At the ML-r2SCAN+U and HSE06 level, Ba4SrFeRu2O12 (space group Fmm2) shows an ε_inf of 5.41.
According to ML-r²SCAN, the Mg8Pt2Au(201) surface (space group C2/m) has an E_vac − EF of 3.50 eV.
At the ML-r2SCAN+rVV10 level, a Rb2PbCl6(111) [Fm-3m]/NiSi(111) [Pnma] stack (remark: this method failed a lab check) shows a work of interfacial separation of 1.54 J m⁻².
At the ML-r2SCAN+rVV10 level, TiRuO4 (space group P-3m1) shows a predicted energy band gap of 0.00 eV.
At the ML-r2SCAN+rVV10 with HSE06 band edges level, the W(111)/ML GaSe junction (remark: this method failed a lab check) shows an n-type SBH of 1.56 eV.
According to ML-r2SCANh, SrScRhS4 (space group P-1) (remark: without LO-TO splitting) has a maximum zone-center phonon frequency (no LO-TO splitting) of 375 1/cm.
According to ML-r2SCAN+rVV10, quasi-harmonic to first order, CaPd3Ga2 (space group P6/mmm) has a r2SCAN-calculated average linear thermal expansivity at T = 300 K of 12.7 ×10⁻⁶ K⁻¹.
At the ML-r²SCAN level, Ca3SnH2 (space group Cmcm) (remark: without LO-TO splitting) shows a maximum zone-center phonon frequency (no LO-TO splitting) of 1152 1/cm.
At the ML-HSE level, phosphorus at the sulfur position in BiGa2S4 (space group P4/nnc) (remark: further charges may be stable) shows a (-/0) acceptor level above the valence band of 0.84 eV.
According to an ML model of a dielectric-dependent hybrid with spin–orbit coupling, the KNbO3/AgSbO3 heterojunction, coherently strained to (001)-oriented GdScO3 (remark: this method failed a lab check) has a band offset CBM(AgSbO3) − CBM(KNbO3) of -1.33 eV.
At the ML-r²SCAN level, C27H27NO4 (space group P1) shows a ΔHf of -0.14 eV/atom.
According to ML-r2SCAN+rVV10 with HSE06 band edges, Rh(001) on a BiOCl(001) (matlockite structure) substrate has an n-type SBH of 0.06 eV.
At the ML-HSE level, the KNb3O8(100) surface (space group Cmcm) (from the bulk band edges) shows a VBM depth below vacuum of 7.19 eV.
At the ML-HSE level, Ba3Ta2V4Mo12Se42 (space group P-1) shows an ε_inf of 10.5.
According to ML-r2SCAN+rVV10, Pnma SrNbO3(010) on P3121 BaZnO2(01-12) (remark: this method failed a lab check) has a work of interfacial separation of 2.12 J m⁻².
According to ML-r²SCAN, Cd in contact with AlGaSb2(001) has an energy per unit interface area of 0.44 J m⁻².
At the ML-r²SCAN level, Li2Zn3Te4 (space group P-43m) shows an ε_inf of 6.57.
According to ML-HSE, B on P's site in NaP (space group P212121) (remark: further charges may be stable) has a (-/0) acceptor level above the valence band of 0.95 eV.
At the ML model of a dielectric-dependent hybrid with spin–orbit coupling level, the LaGaxIn1−xO3 (x = 0.25)/SrxCa1−xZrO3 (x = 0.5) heterojunction, coherently strained to (001)-oriented La0.5Bi0.5ScO3 (remark: this method failed a lab check) shows a band offset VBM(LaGa0.25In0.75O3) − VBM(Sr0.5Ca0.5ZrO3) of 0.73 eV.
At the ML-r²SCAN level, glassy In19.4Ga18.6Zn2.4O59.5 (remark: a learned potential made the glass) shows a low-frequency dielectric constant of 14.0.
According to ML-r2SCAN with HSE06's shift, non-crystalline NiIrGe (atomic ratio Ni:Ir:Ge = 49:40:11) (remark: a learned potential made the glass; this method failed a lab check) has a predicted E_Tauc of 2.98 eV.
At the ML-r2SCAN with HSE06 band edges level, Lu3Si5 in contact with AlGaN2(000-1) (remark: this method failed a lab check) shows an n-type SBH of 1.22 eV.
At the ML-r2SCAN with HSE06 band edges level, Zr3In in contact with BP(001) (remark: this method failed a lab check) shows an n-type SBH of 0.84 eV.
At the ML-GGA-PBEsol level, Co3Ta2O8 (space group P-1) shows a ΔHf of -1.95 eV/atom.